Within ML-DFT-PBEsol, Be4Se3 (space group P63/m) is found to have a predicted E_gap of 1.32 eV.
NaLiMg3AgAs2 (space group I-4m2, no. 119) was studied in ML-DFT-r2SCAN, where its predicted E_gap equals 0.00 eV.